Rough figures, taken from calculations and perturbed at random

## monoclinic HfO2 (space group P21/c), Al on Hf's site next to Si on Hf's site
approximate HSE06 hybrid DFT results
remark: the host may rearrange around Al_Hf–Si_Hf(+1)
pairing energy for Al_Hf^× + Si_Hf^• → (Al_Hf–Si_Hf)^• (positive = bound): 1.17 eV

## rock-salt TaC (space group Fm-3m), vacancy-assisted diffusion of substitutional manganese on tantalum sites
approximate r2SCAN meta-GGA results
remark: The lowest form has the vacancy as far from the guest as the definition allows, so they may repel, and be kept together only by the definition
3D migration barrier: 5 eV